Neural-network predictions for known or invented materials

When a missing oxygen atom in orthorhombic B₄CO₄ [Cmc2₁] is calculated with ML-HSE06 hybrid DFT (remark: further charges may be stable), the acceptor ionization energy (0/−) is 5.26 eV.
When N on Te's site in OsTe2 [Pnnm] is calculated with ML-DD-RSH-CAM (remark: further charges may be stable), the acceptor ionization energy (0/−) is 0.65 eV.
When a nitrogen-on-oxygen substitution in monoclinic V₂Te₂O₉ [Cc] is calculated with ML-r²SCAN with HSE06 band edges (remark: further charges may be stable), the acceptor ionization energy (0/−) is 1.40 eV.
We ran ML-r²SCAN+rVV10 with HSE06 band edges on N on P's site in In4AsP3 [Amm2] (remark: further charges may be stable) and found that its acceptor ionization energy (0/−) is 1.42 eV.